Estimates, from a fitted model

Columns: ML-estimated band gap [electron volts]; ML-estimated bulk modulus K [GPa]; ML-estimated enthalpy of formation [eV per atom]; ML-estimated Debye temperature [kelvins]
Mg1 S4 Y2 (No. 227) = 3.3, 70, -2.2, 312
Ge1 K2 Se4 Sr1 = 2.7, 23, -1.3, 192
sodium dysprosium rhodium oxide (NaDyRh6O8) = 0.8, 190, -1.4, 378
potassium rubidium iodide (K0.9Rb0.1I) = 5.8, 12, -1.7, 126
V0.08Te1.92As2O9 = 3.2, 49, -1.3, 336
C2 Fe1 N2 O2 = 3.4, 42, -0.57, 354
Lu0.27Nd0.73PO4 = 7.6, 130, -3.4, 473
Ba3Ga2As6H6O18 = 4.4, 41, -1.8, 296
potassium lanthanum titanium selenide (KLaTiSe4) (No. 4) = 1.6, 23, -1.7, 179
Mg2Ge0.3Si0.7 = 0.75, 54, -0.28, 538
rubidium cesium iodide (Rb0.92Cs0.08I) = 5.8, 11, -1.7, 108
lithium scandium titanium oxide (LiScTi3O8) = 3.6, 130, -3.3, 585
F14 I1 Na1 Rb4 Sb2 = 3.5, 22, -2.6, 194
Ge3 K12 P2 S20 Zn3 = 3.0, 25, -1.1, 236
Li1 S6 Sb1 Ti2 = 1.2, 37, -1.2, 287
CuBr0.05Cl1.95 = 2.3, 16, -0.74, 178